crystal & symmetry & method & hole mass [m_e] \\
\hline
cesium rhodium oxide CsRhO2 & Pbca, No. 61 & ML-r2SCAN+U & 7.8 \\
CoGdTeO6 & P21/c, No. 14 & ML-r2SCAN+U & 8.6 \\
sodium manganese uranium bromide Na2MnUBr8 & P2/m, No. 10 & ML-r2SCAN+U & 6.0 \\
Mn2SnI6 & P-31m & ML-r2SCAN+U+rVV10 & 1.19 \\
C13H18N2OS & Cc, No. 9 & ML-r2SCAN+rVV10 & 11.1 \\
zinc nickel fluoride ZnNi3F8 & R-3, No. 148 & ML-r2SCAN+U & 9.4 \\
Tl2Hg2ZnS4 & Pbcn & ML-r2SCAN+rVV10 & 0.88 \\
Fe6H10YN3O11P2 & C2/c, No. 15 & ML-r2SCAN+rVV10 & 26.5 \\
sodium protactinium oxide Na5PaO5 & C2/m, No. 12 & ML-r²SCAN & 4.1 \\
HfZrSe5 & P21/m & ML-r2SCAN+rVV10 & 0.62 \\
C7H17EuO11 & P-1, No. 2 & ML-r2SCAN+rVV10 & 14.5 \\
C8H16N4S2 & P-1 & ML-r2SCAN+rVV10 & 5.2 \\
Rb2PbCl4 & I4/mmm & ML-r2SCAN+rVV10 & 0.37 \\
tantalum aluminum oxide TaAl2O6 & Pbca, No. 61 & ML-r2SCAN+U & 4.6 \\
Li5GeAs3 & P21/c, No. 14 & ML-r2SCAN+rVV10 & 0.59 \\
thallium iron tantalum selenide TlFeTaSe3 & P21/m, No. 11 & ML-r²SCAN & 2.22 \\